Surrogate-model predictions

IGZO in P2/m, complex formed by zinc-site arsenic and a nitrogen interstitial, an ordered alloy | ML-estimated HSE06 | complex binding energy for As_Zn^••• + N_i^• → (As_Zn–N_i)^•••• (energy released on pairing) -0.86 eV